## In(101) on Si3N4(10−10) (α-silicon nitride structure)
ML-r²SCAN+rVV10 results
remark: this method failed a lab check
work of separation W_sep: 1.50 J/m^2

## Pm-3n Nb3Au(100) on I41/a SrZnF4(101)
ML-r²SCAN+rVV10 with HSE06 band edges results
remark: this method failed a lab check
electron barrier height: 1.56 eV

## TiFeCoIn (F-43m, No. 216), (3 3 1) slab
ML-r2SCAN meta-GGA results
vacuum work function: 4.15 eV

## tetragonal SrO₂ (001)/rhombohedral Bi₂Se₃ (0001) interface
ML-r²SCAN+rVV10 results
remark: this method failed a lab check
work of separation W_sep: 0.30 J/m^2

## Ba2Ni10MoPd5 (C2/m)
ML-r²SCAN+rVV10 results
predicted VBM–CBM gap: 0.00 eV

## CaLa₃S₄ (Cmmm, No. 65)
ML-r2SCAN meta-GGA results
bulk elastic modulus: 78 GPa

## junction between Hg₀.₅Zn₀.₃₇₅Mg₀.₁₂₅S and Ge₀.₉₃₇₅Si₀.₀₆₂₅, coherently strained to (001)-oriented GaAs
ML-HSE06 with spin–orbit coupling results
remark: this method failed a lab check
valence band discontinuity ΔEv (positive if higher in Hg₀.₅Zn₀.₃₇₅Mg₀.₁₂₅S): -1.51 eV

## LiAlSnS4 (Imma), Zn on Li's site, in the growth that favours it most
ML-r²SCAN+rVV10 with HSE06 band edges results
remark: further charges may be stable
formation energy (EF = Eg/2): -0.48 eV

## LiYbBi (P6₃mc, No. 186)
ML-r2SCAN meta-GGA results
formation energy per atom: -0.86 eV per atom

## Ag(111) on V-ended V3Si(001) (A15 structure)
ML-r²SCAN+rVV10 results
remark: this method failed a lab check
work of separation W_sep: 2.57 J/m^2

## K₂ZnMnF₆ (C2/m, No. 12)
ML-HSE06 hybrid DFT results
electronic part of the relative permittivity (εel): 2.16

## Pt₃F₂ (R32, No. 155)
ML-r²SCAN+rVV10 results
bulk elastic modulus: 121 GPa

## ErMoO₄Cl (C2/m, No. 12), Mo-on-Er antisite, in the growth that favours it most
ML-r²SCAN with HSE06 band edges results
remark: further charges may be stable
formation energy (EF = Eg/2): 1.52 eV

## Ag(001) on VN(110) (rock salt structure)
ML-r²SCAN+rVV10 results
remark: this method failed a lab check
work of separation W_sep: 1.95 J/m^2

## Rh (Fm-3m, No. 225), isolated Co impurity
ML-r2SCAN meta-GGA results
heat of solution ΔH_sol from the pure element: 0.16 eV

## CdSe (Fm-3m), Zn on Se's site
ML-HSE06 hybrid DFT results
remark: further charges may be stable
(+1/0) defect level above the top of the valence band: 0.65 eV